Estimates, from a fitted model

# ML-estimated forbidden gap [electronvolts]; ML-estimated volume per atom [Å³/atom]; ML-estimated bulk modulus [GPa]; ML-estimated polycrystalline shear modulus [GPa]
Mg5TaAs5 (space group Cm) is 1.1 23 54 28.8
AgBi(GeS3)2 is 1.7 23 35.3 18.1
Si0.4Al0.6 is 0.9 18.7 79 40.5
Cs4PdI6 is 1.7 47 10.6 4.80
Zr6H2O13 is 5.1 11.2 174 79
CaAgP0.96As0.04 is 0.80 20 76 44.1
Mo0.97Ta0.03S2 is 1.8 17.7 54 39.2
KNdZnSe3 is 2.5 28 28.3 16.8
BaIn2FeCuSe6 is 1.1 26 38.5 18.3
Cs3Ta9(TeO8)4 is 3.7 15.4 88 49.8
SnH5CI2.6Cl0.4N2 is 1.8 20 9.9 5.5
CsPrHgO3 is 3.2 20 57 21.8
BaLiNbO4 is 5.0 15.3 62 30.7
Ba0.3Eu0.7Ga2Te4 is 1.2 32 27.3 15.7
NaCa3Ga6SbS14 is 3.0 22 41.0 20.1
Br5CoRb3 is 3.3 35 13.7 6.5
SiBeAg2Se4 is 2.8 22 62 19.8
Sb0.23Ce0.77SI is 1.9 31 31.6 16.0
Cs2Sc2Se7 is 1.5 30 24.7 13.3
SrZn1.9Mg0.1P2 is 1.6 21 67 45.7
YLa2ClO4 (space group P4/mmm) is 4.8 17.6 83 41.4
Tl2GePb0.98Ba0.02S4 is 2.0 26 25.3 10.4
SrSe0.96O0.04 is 3.9 30 47.4 29.5
BaHg4Te4O15 is 2.7 14.8 79 32.5